ML estimates

ML-HSE06 hybrid DFT run on amorphous 69SiO2-31TiO2 (mol%) (remark: a learned potential made the glass) finished: predicted gap with tail states = 4.82 eV
ML-r²SCAN+U run on triclinic Ca16Re15SeO48 (P-1) finished: shear modulus = 80 GPa
ML-r2SCAN meta-GGA run on trigonal CaGa2Si2 (P-3m1) finished: mean linear thermal expansion at 300 K = 12.3 ppm/K
ML-HSE06 with spin-orbit coupling where it matters, averaged at 300 K, over all directions run on F2TeI6 (C2/c) finished: mean hole mass in HSE06 = 1.36 mₑ